Machine-learning estimates, not calculations

{"formula": "CoAl(110) on top of Sb2O3(100)", "xc": "ML-r2SCAN+rVV10", "remark": "this method failed a lab check: a work of adhesion's change between two substrates", "work of separation [J/m²]": 0.69}
{"formula": "Pnma Ca3SiO(001) on Cmce KO(110)", "xc": "ML-r2SCAN+rVV10", "work of separation [J/m²]": 1.2}